Zn₃Bi₈O₃N₈HF [Cmc2₁] by ML-HSE06+D3 => D_calc 8.9 g/cm³